Predictions of a model fitted to DFT

[ML-r2SCAN+rVV10] Os(101̄0)/monolayer PtS₂ contact: unrelaxed work of separation = 2.99 J/m²
[ML-r2SCAN+rVV10] Ta₀.₁₉Te₀.₆₅Se₀.₁₆ glass (remark: a learned potential made the glass): density = 6.26 g/cm³
[ML-r2SCAN+rVV10 with HSE06 band edges] cubic NaCl(100) on a trigonal MgCl₂(0001) substrate: valence offset (film less substrate) = 1.43 eV
[ML-r2SCAN+rVV10] amorphous In10Ta90 (remark: a learned potential made the glass): Young's modulus = 132 GPa
[ML-r2SCAN+U+rVV10] CaCu₃O₆ in #12, (111) surface: ionization energy = 6.19 eV
[ML-r2SCAN+rVV10 with HSE06 band edges] tetragonal BaWO₄(112) on a rhombohedral Sb₂TeSe₂(0001) substrate, lattice match 2: valence offset (film less substrate) = -3.17 eV
[ML-r2SCAN meta-GGA] Ba2Mg12In4Ir2Pt in Cm, Pt and Ir on each other's sites, charge: 0: energy to exchange two nearby atoms = -0.10 eV
[ML-r2SCAN meta-GGA] Pd2P in Pnma, (100) surface: surface energy = 0.93 J/m2